Values estimated by a neural network for materials that may not exist.

Calculations on CsKSb2F12 (P1) with ML-r²SCAN yield a formation energy of -2.8 eV atom⁻¹. With ML-r2SCAN+rVV10, we obtain for amorphous P-Bi-O (cation ratio P:Bi = 60:40) (remark: a learned potential made the glass) a Young's modulus of 50 GPa. Calculations on crystalline HfNbN2 deposited on a-HfO2 with ML-r²SCAN (remark: a learned potential made the glass; this method failed a lab check) yield an eWF of 4.3 eV. Calculations on GaHf deposited on a-SiO2 with ML-r²SCAN (remark: a learned potential made the glass) yield an unrelaxed work of separation of 1.0 J m-2.